# Output of a DFT surrogate for real and hypothetical materials

Task: estimate the ML-r2SCAN with HSE06 band edges result for SiGe(001) with a LaNi₃ overlayer (remark: this method failed a lab check).
Answer: electron Schottky barrier 0.45 eV

Task: estimate the ML-DFT-r2SCAN result for Au3 C3 Nb2 Ta4 in P2/c.
Answer: predicted bandgap 0.00 eV